Machine-learning estimates, not calculations

Formula & Functional & Remark & Work of separation [J/m²] \\
\hline
face-centered cubic Ag(111) on a trigonal HfS2(0001) substrate & surrogate r2SCAN+rVV10 & this method failed a lab check: work of separation & 0.7 \\
rhombohedral MoB2(10-14) on a hexagonal CrSb(10-10) substrate & surrogate r2SCAN+rVV10 & - & 1.9 \\
α-W(110) on a hexagonal Ta2GaC(0001) substrate & surrogate r2SCAN+rVV10 & - & 5.9 \\
FeB-type ZrGe(001) on a hexagonal Sc5Ge3(0001) substrate & surrogate r2SCAN+rVV10 & - & 2.5 \\
C2221 Y3TaO7(010) on Fd-3m Ca2Ta2O7(100) & surrogate r2SCAN+rVV10 & - & 1.7 \\
P63/mmc Ti(10-11) on C2/c CaAl4O7(100) & surrogate r2SCAN+rVV10 & this method failed a lab check: work of separation & 1.8 \\
trigonal CaMg2Bi2(10-11) on a TiO2(100) (P4_2/mnm) substrate & surrogate r2SCAN+rVV10 & - & 0.8 \\
α-silicon nitride-type Si3N4(0001)–Ti(0001) interface & surrogate r2SCAN+rVV10 & this method failed its lab check & 4.1 \\
hexagonal WC(10-11) on an orthorhombic TiGe2(010) substrate & surrogate r2SCAN+rVV10 & - & 3.2 \\
rock-salt PaN(111) on a bcc Na(100) substrate & surrogate r2SCAN+rVV10 & - & 1 \\
LaAlO3(10−14)–Sr(001) interface & surrogate r2SCAN+rVV10 & this method failed a lab check: a work of adhesion's change between two substrates & 1 \\
Pbcn Mo2C(101) on P63/mmc K3Bi(0001) & surrogate r2SCAN+rVV10 & this method failed a lab check: work of separation & 1.1 \\
rhombohedral BaSiF6(10-10) on a tetragonal Zr3GeO8(001) substrate & surrogate r2SCAN+rVV10 & - & 0.5 \\
hexagonal Ti2InN(0001) on a cubic V3Sb(111) substrate & surrogate r2SCAN+rVV10 & - & 4.2 \\
fcc Pd(111) on a hexagonal PtSn(10-10) substrate & surrogate r2SCAN+rVV10 & - & 2.8 \\
P63/mmc Cr2AlC(0001) on Pnna SnWO4(010) & surrogate r2SCAN+rVV10 & this method failed a lab check: work of separation & 1.3 \\
Im-3m Ta(110) on Cmce Ba2PdF6(100) & surrogate r2SCAN+rVV10 & this method failed a lab check: work of separation & 1.7 \\
Cmcm CaAg(010) on Pnma Fe3C(110) & surrogate r2SCAN+rVV10 & - & 2.1 \\
Fm-3m SrS(100) on Fm-3m KF(100) & surrogate r2SCAN+rVV10 & - & 0.3 \\
I41md NbP(001) on Pnma Ba3GeO(010) & surrogate r2SCAN+rVV10 & this method failed a lab check: work of separation & 1.3 \\
cubic AlP(100) on a rhombohedral CuFeO2(01-12) substrate & surrogate r2SCAN+rVV10 & - & 1 \\
I41md TaP(001) on P21/c HfO2(11-1) & surrogate r2SCAN+rVV10 & this method failed a lab check: work of separation & 2.6 \\
I-42m Cu2HgGeS4(110) on P-3m1 HfS2(0001) & surrogate r2SCAN+rVV10 & - & 0.2 \\
hexagonal NbB2(10-11) on an orthorhombic FeAl3Si2(110) substrate & surrogate r2SCAN+rVV10 & - & 2.5 \\
hexagonal TiB2(0001) on a tetragonal SrO2(001) substrate & surrogate r2SCAN+rVV10 & this method failed a lab check: work of separation & 7.9 \\
rhombohedral CaPtF6(01-12) on a columbite MgNb2O6(100) substrate & surrogate r2SCAN+rVV10 & - & 0.8 \\
orthorhombic PdSi(011) on a cubic YSe(100) substrate & surrogate r2SCAN+rVV10 & - & 1.8 \\
hexagonal LaCu2(0001) on a tetragonal MoO2(100) substrate & surrogate r2SCAN+rVV10 & - & 2.6 \\
P63/mmc Tm(10-10) on P-3m1 MgI2(0001) & surrogate r2SCAN+rVV10 & this method failed a lab check: work of separation & 0.6 \\
tetragonal WSi2(001) on a hexagonal NiSb(10-10) substrate & surrogate r2SCAN+rVV10 & - & 1.6 \\
CsCl-type YbIn(100) on a cubic CsCl(100) substrate & surrogate r2SCAN+rVV10 & this method failed a lab check: work of separation & 0.6 \\
pyrochlore Bi2Ir2O7(100) on a cubic PdCu3(100) substrate & surrogate r2SCAN+rVV10 & - & 1.7 \\